Compound, Symmetry, Method, ħω_p [eV]
Sc2Tl3Zn2Rh9W3, R-3m, ML-r2SCAN, 3.0
Ga₃PtPd₂Sc₃, "P6̄2m, no. 189", ML-r2SCAN, 3.8
Ga₃MnY₂, "P6₃/mmc, no. 194", ML-r2SCAN, 2.6
PtY₄SeS₂, "P2/m, no. 10", ML-r2SCAN, 3.0
Al₁₄NbZr, "Cmmm, no. 65", ML-r2SCAN, 4.1
Cr7Sb7Pd43, Pm, ML-r2SCAN, 2.1
TaAl6In, Cmmm, ML-r2SCAN, 4.3
TiNiZr₂, "P4/mmm, no. 123", ML-r2SCAN, 3.2
Ag₄Cu₆Al₅Mn₅, "P4/mmm, no. 123", ML-r2SCAN, 5.1
AlZn₂Y₅, "I4/mcm, no. 140", ML-r2SCAN, 1.9
YMg5Sn6, Immm, ML-r2SCAN, 6.2
W₃Ru₆Hg₃Fe₃Dy, "P3m1, no. 156", ML-r2SCAN, 2.7
Pd₃TaS₄O, "P2₁/c, no. 14", ML-r2SCAN, 1.9
U₃PaK₄S₈, "R3̄m, no. 166", ML-r²SCAN+rVV10, 1.0
Cd₄Cu₇As, "Pnnm, no. 58", ML-r2SCAN, 4.9
Zr3Nb9V2Pd2, P4/mnc, ML-r2SCAN, 3.0